Crystal; Symmetry; Functional; Conduction spin splitting [meV]
K₆Na₃Li₆B₃O₁₃; Pnma; ML-r²SCAN + spin-orbit coupling; 0.0
Sr3CaAg4Se2O12; P21; ML-r²SCAN + spin-orbit coupling; 0.0